Estimated by a model fitted to DFT

formula, method, remark, W_sep [J/m2]
cubic lithium iodide (100) on a trirutile zinc antimonate (100) substrate, ML-estimated r²SCAN+rVV10, -, 0.58
Fm-3m SrF2(111) on Fm-3m Rb2SnCl6(111), ML-estimated r²SCAN+rVV10, -, 0.32
cubic YZn(110) on a cubic LaPb3(100) substrate, ML-estimated r²SCAN+rVV10, -, 1.88
tetragonal CoPt(100) on a tetragonal Sr3Ti2O7(001) substrate, ML-estimated r²SCAN+rVV10, this method failed a lab check: work of separation, 1.82
R3c BiAlO3(11-20) on Pnma CaSnO3(100), ML-estimated r²SCAN+rVV10, -, 2.96
fluorite-type mercuric fluoride (111) on a trigonal erbium oxyselenide (0001) substrate, ML-estimated r²SCAN+rVV10, -, 1.76
hafnium(0001)–strontium molybdate (112) (scheelite type) interface, ML-estimated r²SCAN+rVV10, this method failed a lab check: a work of adhesion's change between two substrates, 2.45
cubic Co2MnGa(100) on an emplectite BiCuS2(001) substrate, ML-estimated r²SCAN+rVV10, this method failed a lab check: work of separation, 2.05